Task: estimate the ML-r²SCAN+rVV10 result for the TiN(110)/ML PtSe₂ junction.
Answer: unrelaxed W_sep 1.72 J/m2

Q: What does ML-DFT-r2SCAN give for the (100) surface of MgGaPt8 in I4/mmm?
A: The electron work function is 5.03 eV.

Task: estimate the ML-DFT-r2SCAN result for the LaZr–a-HfSiO₄ interface (remark: a learned potential made the glass; this method failed a lab check).
Answer: effective work function 3.70 eV

Task: estimate the ML-DFT-r2SCAN result for the (10-12) surface of TmCuGe in P63/mmc.
Answer: electron work function 3.68 eV

Q: What does ML-r²SCAN with HSE06 band edges give for interstitial H in Ag2MgGeO4 in I-4 (remark: further charges may be stable)?
A: The (0/+) CTL above the VBM is 1.92 eV.

Q: What does ML-DD-RSH-CAM give for Bi-site Te in Bi1 H1 Hf2 O6 in #194 (remark: further charges may be stable)?
A: The (0/+) CTL above the VBM is 3.52 eV.

Task: estimate the ML-r²SCAN+rVV10 with HSE06 band edges result for I4/mmm VNi₃(101) on top of P4/nmm BiOCl(001) (remark: this method failed a lab check).
Answer: Schottky barrier height for electrons -0.27 eV

Q: What does ML-r²SCAN+U give for Cr1 F6 Pu1 in #36 (remark: without LO-TO splitting)?
A: The highest Γ-point phonon frequency is 600 cm-1.

Q: What does ML-r²SCAN+rVV10 give for the Ag2 B1 Ga1 In4 Sb4 Te4 (001) surface in #111?
A: The ionisation energy is 5.06 eV.

Q: What does ML-r²SCAN+rVV10 with HSE06 band edges give for S-site N in Ba2 S4 Ti1 in #11 (in the growth that favours it most) (remark: further charges may be stable)?
A: The ΔHf (EF = E_VBM + Eg/2) is 2.46 eV.

Q: What does ML-r²SCAN with HSE06's shift give for amorphous Mg46Nb37Y17 oxide (remark: a learned potential made the glass; this method failed a lab check)?
A: The predicted Tauc bandgap Eg is 4.54 eV.

Q: What does ML-DFT-r2SCAN give for N1 Si1 Y4 in #74?
A: The bulk resistivity at room temperature is 96 μΩ cm.

Task: estimate the ML-DFT-r2SCAN result for La1 S8 Ti4 in #166.
Answer: predicted E_gap 0.00 eV

Task: estimate the ML-DFT-r2SCAN result for Ba8 Co11 In11 K8 in #63.
Answer: ΔHf -0.07 eV atom⁻¹

Q: What does ML-DFT-r2SCAN give for the Ge2 K2 Tm5 (213̄1) surface in #191?
A: The surface formation energy is 0.61 J/m2.

Task: estimate the ML-DFT-HSE06 result for F on Te's site in ScSb3Te6 in R-3m (remark: further charges may be stable).
Answer: (-/0) CTL above the VBM 0.63 eV

Q: What does ML-r²SCAN+rVV10 give for Im3̄m Mo(110) with a P4/mmm BaNb₇O₉(001) overlayer (remark: this method failed a lab check)?
A: The interfacial work of separation is 2.06 J/m2.

Task: estimate the ML-r²SCAN+rVV10 result for N3 Sr7 Y1 in #156.
Answer: plasma frequency 2.18 eV

Task: estimate the ML-DFT-HSE06 result for Be1 Dy2 Se4 in #62 (remark: 4f levels left out).
Answer: predicted E_gap 2.67 eV

Q: What does ML-r²SCAN+rVV10 give for bilayer HfSiTe (remark: this method failed a lab check)?
A: The work of adhesion is 0.442 J/m2.

Task: estimate the ML-r²SCAN+rVV10 result for Fm3̄m GeTe(100) with a Pm3̄m ScAl₃(111) overlayer (remark: this method failed a lab check).
Answer: interfacial work of separation 1.18 J/m2

Q: What does ML-DFT-r2SCAN give for the crystalline PtC–a-HfSiO₄ interface, interfacial oxygen 2 nm⁻² (remark: a learned potential made the glass; this method failed a lab check)?
A: The effective work function is 5.26 eV.

Task: estimate the ML-DFT-HSE06 result for Cd-site Ba in Cd1 Mg3 Te4 in #215 (remark: further charges may be stable).
Answer: (0/+) CTL above the VBM 0.14 eV

Task: estimate the ML-DFT-r2SCAN result for Mg1 O5 Zn4 in #156.
Answer: direction-averaged phonon thermal conductivity of the isotopically pure crystal at 300 K from the Boltzmann transport equation with r2SCAN 33 W/m·K